ML estimates for possibly hypothetical materials (not calculations).

Task: estimate the ML-GW (G0W0 from r²SCAN) result for orthorhombic CaGe2O5 [Cmce].
Answer: estimated lowest direct bandgap 5.27 eV

Task: estimate the ML-r²SCAN shifted to the HSE06 gap + spin-orbit coupling result for BiB3Se6 [P1].
Answer: lowest photon energy with direct absorption coefficient α_dir ≥ 10 μm⁻¹ 1.61 eV

Task: estimate the ML-DFT (r2SCAN) result for tetragonal Ca2PdNi4Ge3 [I4].
Answer: DOS at E_F with SOC 0.614 per eV per atom

Q: What does ML-r²SCAN and HSE06 give for AgMo2O7 [P-1]?
A: The ionic permittivity is 10.2.